Calculated results with some random noise added

formula & system & theory & binding energy when E_F lies at mid-gap [eV] \\
\hline
monoclinic HfO2 & Ca_Hf-Y_Hf pair & approximate HSE06 & -0.75 \\